Surrogate-model predictions for materials that may not exist.

According to ML-r2SCAN+rVV10 with HSE06 band edges, P-62m Pd2Si(10-10) on R-3m SrHfN2(01-12) (remark: this method failed a lab check) has an n-SBH of 0.03 eV.
At the ML-r2SCAN+rVV10 with HSE06 band edges level, Pnma MgB4(100) covered by Pnma Ni2Si(101) (remark: this method failed a lab check) shows an n-SBH of 1.13 eV.
At the ML-r2SCAN+rVV10 with HSE06 band edges level, Aea2 Si2CN4(100) covered by Fm-3m Co2MnSi(110) (remark: this method failed a lab check) shows an n-SBH of 3.30 eV.
According to ML-r2SCAN+rVV10 with HSE06 band edges, I-42d ZnSnSb2(100) covered by Pm-3m ErMg(110) (remark: this method failed a lab check; 4f levels left out) has an n-SBH of 0.27 eV.
According to ML-r2SCAN+rVV10 with HSE06 band edges, C2/m Al2O3(100) covered by Fddd TiGe2(111) (remark: this method failed a lab check) has an n-SBH of 3.10 eV.
According to ML-r2SCAN+rVV10 with HSE06 band edges, P-3m1 La2O2S(0001) covered by P63/mmc NiAs(10-10) (remark: this method failed a lab check) has an n-SBH of 2.12 eV.
According to ML-r2SCAN+rVV10 with HSE06 band edges, Cmc21 Si2N2O(010) covered by Im-3m Cs(100), lattice match 4 (remark: this method failed a lab check) has an n-SBH of 2.86 eV.
At the ML-r2SCAN+rVV10 with HSE06 band edges level, R-3c LaAlO3(0001) covered by P63/mmc Zn(0001) (remark: this method failed a lab check) shows an n-SBH of 0.93 eV.
According to ML-r2SCAN+rVV10 with HSE06 band edges, P-31m Ta2N(10-10) on P63/mmc BaAgP(11-20), fit 2 (remark: this method failed a lab check) has an n-SBH of 0.24 eV.
At the ML-r2SCAN+rVV10 with HSE06 band edges level, Fm-3m SrO(100) covered by Im-3m Mo(110) (remark: this method failed a lab check) shows an n-SBH of 1.34 eV.
At the ML-r2SCAN+rVV10 with HSE06 band edges level, F-43m SiGe(110) covered by Im-3m Nb(111) (remark: this method failed a lab check) shows an n-SBH of 0.72 eV.
At the ML-r2SCAN+rVV10 with HSE06 band edges level, R-3c TeO3(01-12) covered by P63/mmc Re(0001) (remark: this method failed a lab check) shows an n-SBH of -0.08 eV.
At the ML-r2SCAN+rVV10 with HSE06 band edges level, R-3c ScBO3(10-14) covered by P63/mmc Ru(10-11), lattice match 2 (remark: this method failed a lab check) shows an n-SBH of 2.29 eV.
According to ML-r2SCAN+rVV10 with HSE06 band edges, I-42m Zr3GeO8(101) covered by Pm-3m ScRh3(100) (remark: this method failed a lab check) has an n-SBH of 1.60 eV.
At the ML-r2SCAN+rVV10 with HSE06 band edges level, I4/mmm Sr4P2O(001) covered by Pmmn Cu3Sn(100), lattice match 4 (remark: this method failed a lab check) shows an n-SBH of 0.70 eV.
At the ML-r2SCAN+rVV10 with HSE06 band edges level, P63mc AlN(11-20) covered by I4/mcm Nb5Si3(110) (remark: this method failed a lab check) shows an n-SBH of 2.56 eV.
At the ML-r2SCAN+rVV10 with HSE06 band edges level, P6/mmm VB2(10-11) on Ia-3 Dy2O3(110) (remark: this method failed a lab check; 4f levels left out) shows an n-SBH of 1.95 eV.
At the ML-r2SCAN+rVV10 with HSE06 band edges level, Fm-3m CaS(100) covered by Pm-3m LiTl(110) (remark: this method failed a lab check) shows an n-SBH of 0.72 eV.
According to ML-r2SCAN+rVV10 with HSE06 band edges, C2/m As2Te3(100) covered by Pm-3m MgAg(100) (remark: this method failed a lab check) has an n-SBH of 0.17 eV.
At the ML-r2SCAN+rVV10 with HSE06 band edges level, P-6m2 MoP(10-11) on Immm K2PtS2(011) (remark: this method failed a lab check) shows an n-SBH of 0.66 eV.
According to ML-r2SCAN+rVV10 with HSE06 band edges, I-4 BAsO4(100) covered by Fm-3m Cu(100) (remark: this method failed a lab check) has an n-SBH of 0.87 eV.
According to ML-r2SCAN+rVV10 with HSE06 band edges, Ccce AuSn4(010) on F-43m InP(100) (remark: this method failed a lab check) has an n-SBH of 0.49 eV.
At the ML-r2SCAN+rVV10 with HSE06 band edges level, F-43m GaSb(110) covered by Fd-3m PrMg2(111) (remark: this method failed a lab check; 4f levels left out) shows an n-SBH of 0.46 eV.
According to ML-r2SCAN+rVV10 with HSE06 band edges, P-3m1 CaMg2As2(0001) covered by I4/mmm MoSi2(110) (remark: this method failed a lab check) has an n-SBH of 0.92 eV.
According to ML-r2SCAN+rVV10 with HSE06 band edges, P-3m1 MgBe2N2(10-11) covered by Cmcm Pd3Te2(021) (remark: this method failed a lab check) has an n-SBH of 4.29 eV.
At the ML-r2SCAN+rVV10 with HSE06 band edges level, P-3m1 Ag2F(01-11) on P-3m1 BaMg2As2(0001) (remark: this method failed a lab check) shows an n-SBH of 1.02 eV.
At the ML-r2SCAN+rVV10 with HSE06 band edges level, P4132 Mo3Al2C(110) on P-4m2 GaInP2(100) [zincblende (110)] (remark: this method failed a lab check) shows an n-SBH of 0.85 eV.
At the ML-r2SCAN+rVV10 with HSE06 band edges level, I4/mmm Ba3In2O6(001) covered by P6/mmm YSi2(10-10) (remark: this method failed a lab check) shows an n-SBH of -0.37 eV.
According to ML-r2SCAN+rVV10 with HSE06 band edges, Fddd Sc2Se3(001) covered by Cmcm ScSi(111) (remark: this method failed a lab check) has an n-SBH of 0.22 eV.
At the ML-r2SCAN+rVV10 with HSE06 band edges level, Pm-3m FeRh(110) on Fddd RuAl2(111) (remark: this method failed a lab check) shows an n-SBH of 0.85 eV.
According to ML-r2SCAN+rVV10 with HSE06 band edges, I4/mcm Ir3Si(001) on Fm-3m ZrO2(111) (remark: this method failed a lab check) has an n-SBH of 1.92 eV.
At the ML-r2SCAN+rVV10 with HSE06 band edges level, Fm-3m RbI(100) covered by Fm-3m Ag(110) (remark: this method failed a lab check) shows an n-SBH of 1.67 eV.